Approximate values: calculated results with some random noise added.

Our approximate hybrid DFT (HSE06) estimate of the (2+/+) level's depth below the conduction band minimum for the (Zn_In + Si_In) complex in bixbyite In2O3 (remark: the host may rearrange around Si_In–Zn_In(+2)) is about 2.55 eV.
What does approximate HSE06 with spin–orbit coupling give for the conduction band offset (GaSb relative to In0.1875Al0.8125Sb) of an InxAl1−xSb (x = 0.1875)/GaSb heterostructure, (001) orientation, at the in-plane lattice constant of In0.1875Al0.8125Sb? -0.69 eV.
If approximate DFT (r2SCAN) is used for the (Se_Si + Ge_Si) complex in diamond cubic Si (Fd-3m, #227), the resulting (+/0) level relative to the valence band maximum is about 0.5 eV.
The value we adopt for the approximate DFT (r2SCAN) ideal work of separation with unrelaxed surfaces of HfSn on amorphous SiO2 (remark: a learned potential made the glass) is about 0.4 J m⁻².
Note that the approximate hybrid DFT (HSE06) E_bind (> 0 is attractive) for neutral pair from neutral constituents for the (Ta_W + P_Se) complex in 2H-WSe2 is about 0.30 eV.
